Estimated by a model fitted to DFT

Calculations on O on N's site next to interstitial Cl in wurtzite AlN (P63mc) with ML-predicted HSE (remark: shallow levels aren't counted) yield a transition level above valence band (+1/0) of 2.14 eV. Calculations on Ga on Hf's site next to interstitial Cu in HfZrO4 (Pc) (an ordered alloy) with estimated HSE (remark: shallow levels aren't counted) yield a transition level above valence band (0/-2) of 4.88 eV. With ML-estimated HSE, we obtain for the O_{i}-Zn_{Si} complex in quartz (silica) (P3221) (remark: shallow levels aren't counted) a transition level above valence band (-1/-2) of 4.36 eV. With surrogate HSE, we obtain for the F_{i}-W_{Zr} complex in baddeleyite (zirconia) (remark: shallow levels aren't counted) a transition level above valence band (+1/0) of 3.15 eV. Calculations on S on O's site next to interstitial F in β-Ga2O3 (C2/m) with ML-predicted HSE (remark: shallow levels aren't counted) yield a transition level above valence band (+3/+1) of 1.39 eV. With surrogate HSE, we obtain for the N_{i}-Cr_{i} complex in monoclinic hafnium oxide (remark: shallow levels aren't counted) a transition level above valence band (+5/+4) of 1.24 eV. Calculations on the Na_{i}-F_{i} complex in wurtzite gallium nitride with surrogate HSE (remark: shallow levels aren't counted) yield a transition level above valence band (+1/0) of 0.3 eV. Calculations on the O_{i}-W_{Ga} complex in zinc-blende gallium phosphide (F-43m) with ML-HSE (remark: shallow levels aren't counted) yield a transition level above valence band (+2/+1) of 0.47 eV. With estimated HSE, we obtain for the Y_{Ge}-Ti_{Ge} complex in alpha-quartz germanium dioxide (remark: shallow levels aren't counted) a transition level above valence band (+1/0) of 1.32 eV. With ML-HSE, we obtain for the Fe_{i}-F_{C} complex in 4H-silicon carbide (remark: shallow levels aren't counted) a transition level above valence band (+3/+2) of 0.56 eV. With ML-estimated HSE, we obtain for Lu on Sn's site next to Si on Sn's site in rutile SnO2 (P42/mnm) (remark: shallow levels aren't counted) a transition level above valence band (+1/0) of 0.54 eV. Calculations on Ba on La's site next to W on La's site in rhombohedral LaAlO3 (R-3c) with ML-estimated HSE (remark: shallow levels aren't counted) yield a transition level above valence band (+3/+2) of 0.05 eV.